Machine-learning estimates, not calculations

We ran surrogate HSE06 on Lu on In's site next to S on O's site in bixbyite In2O3 (space group Ia-3) and found that its binding energy (positive if they attract) (Lu_In(0) + S_O(+2) → Lu_In–S_O(+2)) is 0 eV.
When Mn interstitial migration in monoclinic HZO (space group Pc, monoclinic) (ordered ferroelectric, 1+ charge state) is calculated with surrogate r2SCAN, the migration barrier is 2.06 eV.
When Cr interstitial migration in monoclinic zirconia (space group P2$_{1}$/c, monoclinic) (monoclinic, neutral charge state) is calculated with ML-r2SCAN, the migration barrier is 2.44 eV.
We ran estimated r2SCAN on Ru interstitial migration in cubic gallium phosphide (space group F-43m, cubic) (zinc-blende, neutral charge state) and found that its migration barrier is 0.99 eV.